This document contains no calculations or measurements, only machine-learned estimates of what each named method would give. Some random noise has been added.

Method: ML-estimated HSE06; property: neutral complex binding energy; structure: ZnS (F-43m) with the Hf-on-Zn substitution sitting right next to Sn on the Zn sublattice; value: about 1.12 eV.
Evaluating the defect-defect binding energy for Ag occupying one Ge site as a nearest neighbour of one Pt atom in place of a host Si atom in SiGe, ordered as zinc blende (the real alloy is random) (remark: all defects neutral) with ML-estimated HSE06 gives 0.56 eV.
Within the ML-estimated r2SCAN approximation, the work of separation after relaxation for Pb(001) on YF3(001) (β-YF3 structure) with a sheet density of 8.4e14 Cr atoms per cm² trapped beneath the film (remark: not checked against measurements) takes the value 0.6 J/m2.
Modelling Ni(001) on rock salt-type TaN(001) with 8.3 atoms/nm² of B where the two meet (remark: this method has passed no lab check, and failed one on pairs that react) with ML-estimated r2SCAN+rVV10, one finds that the interfacial work of separation is about 3.78 J/m².
In this work, the separation energy per unit area (after relaxation, impurity kept on the side that minimizes the energy) for Mo(110) on β-gallia-type Ga2O3(100) with 1.3e15 F atoms per square centimetre where the two meet (remark: this method failed a lab check: a work of adhesion's change between two substrates) at the ML-estimated r2SCAN+rVV10 level is 0.8 J/m2.
Going by ML-estimated HSE06, the binding energy (cost of moving the two defects far apart, all species neutral) for one Mn atom in place of a host Ge atom and one Sb atom in place of a host Si atom side by side in SiGe should be 1.92 eV.
For the binding energy (neutral pair relative to its separate neutral parts, positive if bound) for an extra Au atom on the monolayer directly beside Cl on the Se sublattice in monolayer WSe2, the ML-estimated HSE06 value is 1.29 eV.
When the dopant-decorated vacancy PGe2V in silicon (remark: all defects neutral) is treated with ML-estimated HSE06, the total vacancy-dopant binding energy is about 2.9 eV.
Within ML-estimated HSE06, the pair binding energy (energy of the isolated neutral defects minus that of the neutral pair) for interstitial Nb in the first coordination shell of the N interstitial in Sc2O3 comes to 5.6 eV.
With ML-estimated r2SCAN+rVV10, the relaxed separation energy per unit area for the Tl(0001)-on-MgF2(101) (rutile structure) interface carrying 12.8 atoms of F per square nanometre (remark: this method failed a lab check: a work of adhesion's change between two substrates) is 0.87 J/m2.
Here the segregation energy (best interface site versus semiconductor bulk, negative values favour pile-up) for the Na_i defect at the plane of contact between NbGe2 and Si(001) (remark: an idealized interface) is given by ML-estimated r2SCAN as -1.7 eV.
The value we adopt for the ML-estimated r2SCAN relaxed work of separation (impurity left on the energetically preferred surface) of the Be(0001)/rutile-type MgF2(101) stack with 2.0 atoms/nm² of Si between the layers (remark: not checked against measurements) is 0.3 J/m2.
For the work of adhesion (energy per area to part the interface into relaxed surfaces, leaving the impurity where the energy is lower) of AlF3(11-20) (rhombohedral trifluoride structure) coated with Zn(0001), with B at a dose of 3.6e14 cm^-2 at the boundary (remark: this method failed a lab check: a work of adhesion's change between two substrates), ML-estimated r2SCAN+rVV10 yields about 0.2 J/m².
In the case of the Cr interstitial at the plane of contact between Mo (bcc) and Si(001) (remark: an idealized interface), the segregation energy (dopant energy at the best interface site minus that inside the semiconductor) from ML-estimated r2SCAN is -2.0 eV.
For a system consisting of the Cd-on-Si substitution with the Mn_Si substitutional defect as its nearest neighbour in SiGe, ordered as zinc blende (the real alloy is random), the ML-estimated HSE06 binding energy (separated minus paired, all defects neutral) is about 0.5 eV.
For reference, the ML-estimated HSE06 binding energy (drop in energy from two distant neutral defects to one neutral pair) for a single Ti interstitial in the first coordination shell of Be at a site normally held by La in La2O3 is 6.3 eV.
For Cl substituting for O next to one Pd atom in an interstitial position in ZnO, we find the ML-estimated HSE06 pair dissociation energy (energy needed to split the neutral pair into isolated neutral defects) to be 0.1 eV.
If you need the stepwise interstitial binding energy for Si containing the Ru interstitial attached to a complex of one vacancy and one S on adjoining lattice sites (remark: all defects neutral), ML-estimated HSE06 gives 3.7 eV.
